Calculated results with some random noise added

{"formula": "Ge", "case": "S at a substitutional site complexed with an interstitial H atom", "xc": "approximate DFT-HSE06", "E_bind (Fermi energy at the conduction band edge, positive means attraction) [eV]": 0.76}